# Learned estimates of DFT results (not first-principles results)

Calculations on La2 Mo1 O12 Se3 (P-1) with ML-r²SCAN yield a m_h* of 6 m_e. With ML-r2SCAN+rVV10, we obtain for BaYS2F (P4/nmm) an average electron effective mass of 0.4 m_e. Calculations on Cs1 F3 Mg1 (R3m) with ML-r²SCAN yield a heat of formation of -3.5 eV atom⁻¹. With ML-r2SCAN+U, we obtain for Mn2 O9 Sr3 Zr1 (P-3m1) (remark: without LO-TO splitting) a highest optical phonon frequency at Γ of 833 cm-1.